# Properties predicted by machine learning (not calculations)

ML-HSE06 gives a (010)-oriented La2GaN3 surface (space group #15) (from the bulk band edges) an ionization energy of 2.8 eV.
ML-r2SCAN predicts that ScSbMoWO9 (space group P21) has a formation enthalpy of -2.4 eV per atom.
ML-r2SCAN predicts that Pd at infinite dilution in Hf (hafnium) (space group #194) has a heat of solution ΔH_sol from the pure element of -0.3 eV.
ML-r²SCAN+rVV10 with HSE06 band edges gives monolayer WS2 on Ir(111) (remark: this method failed a lab check) a barrier height Φ_Bn of 0.9 eV.